* Cu2MnSnTe4 [I-42m]: ML-r²SCAN+rVV10 effective mass (holes) 0.64 m_0
* Ba2NpAs3 [Pc]: ML-r²SCAN+rVV10 effective mass (holes) 1.79 m_0
* TmTaTlReO8 [Cm]: ML-r²SCAN+rVV10, averaged at 300 K average hole effective mass 2.57 m_0
* Na3YCl6 [P21/c]: ML-r²SCAN+rVV10 effective mass (holes) 5.1 m_0